Machine-learning estimates, not calculations

| Crystal | Functional | Separation work [J/m2] |
|---|---|---|
| hexagonal Ta2AlC(0001) on top of cubic PtSn2(111) | ML-predicted r2SCAN+rVV10 | 2.73 |
| Fm-3m Pb(111) on P-31m Ta2N(10-10) | ML-predicted r2SCAN+rVV10 | 2.19 |
| orthorhombic Pb2OClF(010) on top of cubic Si(100) | ML-predicted r2SCAN+rVV10 | 0.74 |
| cubic PdCu3(111) on top of hexagonal LaGa2(0001) | ML-predicted r2SCAN+rVV10 | 3.04 |